amorphous SiO2/HfO2 with an oxide layer of 75% U and 25% Nd / ML-DFT-r2SCAN (remark: a learned potential made the glass; this method failed a lab check; the HfO2 is largely crystalline) / Vt shift: -0.237 V
CrRe3 (#123) / ML-DFT-r2SCAN / resistivity ρ at 300 K: 15.3 micro-ohm cm
MnPt3O6 (#65) / ML-DFT-r2SCAN / formation energy: -0.98 eV/atom
CuPd(110) on WO3(010) (monoclinic tungsten trioxide structure) / ML-r²SCAN+rVV10 with HSE06 band edges / φBn: 0.07 eV
glassy 29.9Bi2O3-27.6Al2O3-42.5TiO2 (mol%) / ML-r²SCAN+rVV10 (remark: a learned potential made the glass) / ρ: 5.97 g/cm3
Rb2LiVTe4 (#70) / ML-r²SCAN+rVV10 / modulus of rigidity: 5.8 GPa
praseodymium(III) hydroxide (#176) / ML-DFT-r2SCAN / electronic part of the relative permittivity at the r²SCAN level: 3.15
amorphous SiO2/HfO2 gate stack with 75% In–25% Nb oxide dipole layer / ML-DFT-r2SCAN (remark: a learned potential made the glass; this method failed a lab check; the HfO2 is largely crystalline) / Vt shift: -0.121 V
CsTa3O6(SeO3)2 (P1) / ML-DFT-HSE06 / ε∞: 3.73
Na2SeS (Fmmm), (001) surface / ML-r²SCAN+rVV10 / ionization potential: 3.95 eV
glassy Ge51S14Se35 / ML-r²SCAN with HSE06's shift (remark: a learned potential made the glass; this method failed a lab check) / predicted Tauc gap: 0.81 eV
GaAs/In0.875Ga0.125As0.1875P0.8125 on InP(001) / ML-HSE06 + SOC (remark: this method failed a lab check) / CBO (In0.875Ga0.125As0.1875P0.8125 − GaAs): 0.01 eV
Mo3Ir3Ga (#176) / ML-DFT-r2SCAN / modulus of rigidity: 119 GPa
AlReO5 (#25) / ML-r²SCAN+rVV10 / predicted band-gap energy: 2.32 eV
PuUSeSO12 (P1) / ML-r²SCAN+rVV10 / modulus of rigidity: 19.2 GPa
Fe4Pt(1 2 1) surface (#87) / ML-DFT-r2SCAN / work function Φ: 4.82 eV